ML estimates for real and hypothetical materials (not calculations).

compound; symmetry; system; theory; remark; result
Bi3Fe5O12 (BIG); Pbam, #55; -; ML-r2SCAN; -; high-frequency dielectric constant ε∞ 6.12
bcc elemental tantalum; -; isolated Mo impurity; ML-r2SCAN; -; solution enthalpy referenced to the pure solute element -0.34 eV
monolayer GeS on a Ti2CCl2 electrode; -; -; ML-r2SCAN+rVV10; -; unrelaxed W_sep 0.25 J m-2
Ba2TmNbO6; Fm-3m, #225; K_{Ba}; ML-r2SCAN with HSE06 band edges; "further charges may be stable; 4f levels left out"; acceptor ionization energy (−1/0) 0.63 eV
Y3CuGeSe7; P63, #173; Sb_{Ge}; ML-HSE06; further charges may be stable; (0/+1) CTL above the VBM 1.22 eV
amorphous Al–Si–P–O–N (20.7 at.% Al, 17.1 at.% Si, 2 at.% P, 40.4 at.% O and 19.9 at.% N); -; -; ML-r2SCAN+rVV10; a learned potential made the glass; formation energy E_f -2.38 eV per atom
film of SrGe on c-BN (110); -; -; ML-r2SCAN with HSE06 band edges; this method failed a lab check; φBn 1.48 eV
interface between Pb (001) and NaCl (110) (rock salt structure); -; -; ML-r2SCAN+rVV10; this method failed a lab check; ideal work of separation 0.26 J m-2